Surrogate-model predictions

With estimated r2SCAN+rVV10, we obtain for Ag(111) bonded to Ti-terminated CaTiO3(010) (remark: this method failed a lab check: a work of adhesion's change between two substrates) an interface separation energy of 0.8 J/m^2.
With estimated r2SCAN+rVV10, we obtain for the Fm-3m Pt(110)/I4/mmm La2O2Te(103) interface (remark: this method failed a lab check: work of separation) a work of separation per unit area of 2.07 J/m^2.
Calculations on the Pm-3m RuAl(110)/Pnma MoO3(100) interface with estimated r2SCAN+rVV10 (remark: this method failed a lab check: work of separation) yield a work of separation per unit area of 1.51 J/m^2.
Calculations on the R-3m Ba3V2O8(0001)/P-3m1 TiS2(0001) interface with estimated r2SCAN+rVV10 yield a work of separation per unit area of 0.34 J/m^2.